Machine-learning estimates.

Calculations on AlLaO4 (R-3) with ML-r²SCAN yield an electron mass (in the ab plane) of 3.0 m_e.